# Machine-learning estimates for real and hypothetical materials (not simulated directly)

crystal	method	unrelaxed work of separation W_sep [J/m^2]
1L MoSi₂N₄ supported on Cd (10-10)	ML-r2SCAN+rVV10	0.32